Surrogate-model predictions for real and hypothetical materials (not first-principles results):

1. Ra2InO3F (space group I4mm): ML-r2SCAN meta-GGA m* of holes parallel to the (001) plane 0.65 m₀
2. CsAcS2 (space group P63/mmc): ML-r2SCAN meta-GGA m* of holes parallel to the (001) plane 1.93 m₀